Surrogate-model predictions for materials that may not exist (not first-principles results):

Task: estimate the ML-r²SCAN+U result for Ag₂ThI₅Br [Cm].
Answer: density 5.44 g/cm³